ML estimates for materials that may not exist (not calculations):

We ran ML-HSE06+D3 on Cd2GaAtSCl4 (P-1) and found that its estimated band gap is 3.04 eV.
We ran ML-DD-RSH-CAM on a Va_O center in ReC₄O₄ (Ibam) (remark: further charges may be stable) and found that its transition level above valence band (0/-1) is 2.19 eV.
We ran ML-RPBE on the (101) surface of Zr4RhIr (I422) and found that its adsorption energy of CO by RPBE is -2.63 eV.
We ran ML-r²SCAN+rVV10 on Sn(100) on WO₃(001) (remark: this method failed a lab check) and found that its work of separation is 0.57 J/m².